Surrogate-model predictions (not simulated directly)

We ran ML-r2SCAN+rVV10 on Ge₁₁As₅Te₂₀Se₆₄ glass (at.%) (remark: a learned potential made the glass) and found that its dens. is 4.60 g cm⁻³.

When Ru3PdSi4 (P4/mmm) is calculated with ML-r²SCAN, the bulk modulus K is 245 GPa.

When SrB12 (Fm-3m) is calculated with ML-r2SCAN, quasi-harmonic to first order, the mean linear thermal expansion coefficient at 300 K from r2SCAN is 4.2 ×10⁻⁶ K⁻¹.

We ran ML-r²SCAN on Na₂Al₂Si₃O₁₀ (No. 5) and found that its E_f is -2.97 eV/atom.

When Ra₂MnO₃(PO₄) (No. 8) is calculated with ML-r2SCAN+U, the bulk modulus K is 50.1 GPa.

We ran ML-r2SCAN+rVV10 on amorphous Zr67Si33 oxide (remark: a learned potential made the glass) and found that its dens. is 4.41 g cm⁻³.

When Cu₃ScO₆ (No. 206) (temperature: 300) is calculated with ML-r²SCAN, the r2SCAN-BTE orientationally averaged lattice thermal conductivity at 300 K in the isotopically pure limit is 10.0 W/m-K.

We ran ML-r2SCAN+U on Li₈Ca₃Al₂SnW₂O₂₄ (No. 11) and found that its predicted bandgap energy is 2.73 eV.

We ran ML-r2SCAN with HSE06's shift on amorphous Sb17As20Se63 (remark: a learned potential made the glass; this method failed a lab check) and found that its predicted Tauc gap is 1.43 eV.

We ran ML-r2SCAN+rVV10 with HSE06 band edges on an antimony(0001) contact to molybdenum disulfide monolayer (remark: this method failed a lab check) and found that its electron injection barrier is 0.21 eV.

We ran ML-r²SCAN on the gallium nitride (0001̄)/Fe₃Pt interface and found that its energy per unit interface area is 2.28 J m⁻².

When I41md NbAs(001) on P63/mmc MoTe2(0001) is calculated with ML-r2SCAN+rVV10 (remark: this method failed a lab check), the work of separation is 1.72 J m⁻².

We ran ML-r2SCAN with hybrid band edges on the interface between amorphous barium zirconate and germanium (remark: a learned potential made the glass; this method failed a lab check) and found that its ΔEc (BaZrO₃ minus Ge) is 2.49 eV.

When Li8FeNi3F17 (P4/mcc) is calculated with ML-r2SCAN+U and HSE06, the optical permittivity ε_opt is 2.20.

When the (112̄0) surface of MgTiO₃ (magnesium titanate) (No. 161) is calculated with an ML model of the study of adsorption in HSE06+D4 (starting from r2SCAN's structures), the ΔE_H* (HSE06+D4) is 0.22 eV.

When O vacancy migration in Mg₂VO₄Cl (No. 57) (ion charge: -2, path: the easiest) is calculated with ML-HSE06 on a learned potential's paths, the migration energy ΔEm is 0.69 eV.

We ran ML-r2SCAN+rVV10 on Ni₄₆Si₁₁H₄₃ glass (at.%, 2.351 g/cm3) (remark: a learned potential made the glass) and found that its modulus of elasticity is 152 GPa.

When MgZnCdSe₂S (310) (No. 36) is calculated with ML-r2SCAN+rVV10, the surface energy per unit area is 0.54 J m⁻².

We ran ML-r2SCAN+rVV10 on P-31c Ti6O(0001) on R-3c Fe2O3(0001) (remark: this method failed a lab check) and found that its work of separation is 4.61 J m⁻².

When crystalline MoAlN2 on amorphous HfSiO4 is calculated with ML-r²SCAN (remark: a learned potential made the glass; this method failed a lab check), the effective gate work function φm,eff is 3.87 eV.

When a K_Te center in K₂FeTe₂ (No. 72) (in the growth that favours it most) is calculated with ML-r2SCAN with HSE06 band edges (remark: further charges may be stable), the E_form (EF at midgap) is 2.52 eV.

When RhOCl (No. 186) is calculated with ML-r²SCAN, the mh is 2.90 m₀.

When C₁₁H₉Br₂NO₆ (No. 2) is calculated with ML-HSE06, the predicted bandgap energy is 3.32 eV.

When tungsten(110) on top of BaO-ended barium zirconate (001) is calculated with ML-r2SCAN+rVV10 with HSE06 band edges, the electron injection barrier is 0.88 eV.

When ZrBi (110) (No. 221) is calculated with ML-r²SCAN, the work function is 3.96 eV.

When the gallium phosphide/In₀.₄₃₇₅Al₀.₁₈₇₅Ga₀.₃₇₅As heterojunction, (001) orientation, at the in-plane lattice constant of InP is calculated with ML-HSE06 + spin-orbit coupling (remark: this method failed a lab check), the Ec(In₀.₄₃₇₅Al₀.₁₈₇₅Ga₀.₃₇₅As) - Ec(GaP) is -0.13 eV.

We ran ML-r2SCAN+rVV10 on cubic zinc telluride (110) covered by tetragonal rubidium azide (100) (remark: this method failed a lab check) and found that its work of separation is 0.38 J m⁻².

When V₅GaMo₃O₂₀ (No. 136) is calculated with ML-r2SCAN+U (remark: without LO-TO splitting), the top zone-centre optical mode is 886 1/cm.

We ran ML-r2SCAN+rVV10 on a neutral Cu vacancy in CuCrTiS4 (Pnma) (Cu-rich) and found that its formation enthalpy is 0.79 eV.

We ran ML-HSE06 on Zn3BeSe4 (P-43m) and found that its predicted bandgap energy is 2.99 eV.

When RbLuZnTe₃ (No. 63) is calculated with ML-r2SCAN+rVV10, the electron band mass is 0.49 m₀.

We ran ML-r²SCAN on the (101) surface of ScRuCo (Imma) and found that its work function is 2.96 eV.